Approximate values from a learned model for possibly hypothetical materials

## TaTlTeH2S [R3]
ML-r2SCAN+SOC results
VB spin splitting: 58.2 meV

## Nb28AlZn8Fe39 [P4/mmm]
ML-r2SCAN results
solar absorptance α_s (opaque): 40 %

## KCdSnBr5 [C2/c]
ML-r2SCAN+rVV10 shifted to the HSE06 gap results
n_c(589 nm): 2.1

## La3Be7Al3NiPd6Au3 [Imm2]
ML-r2SCAN results
Fermi-surface rms average of v_F: 4.7 ×10⁵ m/s

## K4Gd2CF16 [P-62m]
ML-r2SCAN shifted to the HSE06 gap results
absorption coefficient at 589 nm from direct transitions: 0 per μm

## Hf8P4N [R-3m]
ML-r2SCAN results
reflectivity (650 nm): 55 %

## ZrCoIrAl [Amm2]
ML-r2SCAN results
volume magnetization μ_0M: 0.00 T

## BiLu7O12 [I212121], at 300 K
ML-r2SCAN results
4ph percentage of the scattering rate of heat-carrying modes: 4.9

## Mo2Cu2GeC [Pmmm]
ML-r2SCAN results
C12: 148 GPa

## CaLa2OsO6 [I4/mmm], at 300 K
ML-r2SCAN results
κ_L: 3.1 W m-1 K-1

## Sr(OH)2 [P21/c]
ML-r2SCAN shifted to the HSE06 gap results
long-wavelength birefringence: 0.011

## SrYPt [I4mm]
ML-r2SCAN results
lowest-energy plasmon: 10 eV